La0.5Y0.5ScO3/Ca0.5Pb0.5SnO3 on NaNbO3(001) / an ML model of a dielectric-dependent hybrid + spin-orbit coupling (remark: this method failed a lab check) / band offset VBM(La₀.₅Y₀.₅ScO₃) − VBM(Ca₀.₅Pb₀.₅SnO₃): -0.78 eV
BaSn₀.₅Ti₀.₅O₃/SrZr₀.₂₅Ti₀.₇₅O₃ on a (001) Ba₀.₅Pb₀.₅Hf₀.₇₅Sn₀.₂₅O₃ substrate / an ML model of a dielectric-dependent hybrid + spin-orbit coupling (remark: this method failed a lab check) / band offset VBM(BaSn₀.₅Ti₀.₅O₃) − VBM(SrZr₀.₂₅Ti₀.₇₅O₃): -0.30 eV
YScO3/SrSn0.5Ti0.5O3 on KTaO3(001) / an ML model of a dielectric-dependent hybrid + spin-orbit coupling (remark: this method failed a lab check) / band offset VBM(YScO₃) − VBM(SrSn₀.₅Ti₀.₅O₃): 0.29 eV
PbZrO₃/K₀.₅Na₀.₅Ta₀.₇₅Nb₀.₂₅O₃ on a (001) K₀.₅Ag₀.₅TaO₃ substrate / an ML model of a dielectric-dependent hybrid + spin-orbit coupling (remark: this method failed a lab check) / band offset VBM(PbZrO₃) − VBM(K₀.₅Na₀.₅Ta₀.₇₅Nb₀.₂₅O₃): 0.94 eV
LaScO₃/NaTaO₃ on a (001) PbTiO₃ substrate / an ML model of a dielectric-dependent hybrid + spin-orbit coupling (remark: this method failed a lab check) / band offset VBM(LaScO₃) − VBM(NaTaO₃): 0.25 eV
La₀.₅Bi₀.₅ScO₃/PbTiO₃ on a (001) PbTiO₃ substrate / an ML model of a dielectric-dependent hybrid + spin-orbit coupling (remark: this method failed a lab check) / band offset VBM(La₀.₅Bi₀.₅ScO₃) − VBM(PbTiO₃): -0.14 eV
BaHf₀.₂₅Ge₀.₇₅O₃/PbHf₀.₂₅Ti₀.₇₅O₃ on a (001) KTaO₃ substrate / an ML model of a dielectric-dependent hybrid + spin-orbit coupling (remark: this method failed a lab check) / band offset VBM(BaHf₀.₂₅Ge₀.₇₅O₃) − VBM(PbHf₀.₂₅Ti₀.₇₅O₃): -1.06 eV
LaAlO₃/NaSbO₃ on a (001) LSAT substrate / an ML model of a dielectric-dependent hybrid + spin-orbit coupling (remark: this method failed a lab check) / band offset VBM(LaAlO₃) − VBM(NaSbO₃): 0.81 eV